Output of a DFT surrogate for materials that may not exist (not first-principles results).

crystal & symmetry & theory & formation energy [eV/atom] \\
\hline
Ca$_5$P$_4$ & #62 & ML-r²SCAN+rVV10 & -1.37 \\
Al$_2$Pd$_3$La & #191 & ML-r2SCAN meta-GGA & -0.92 \\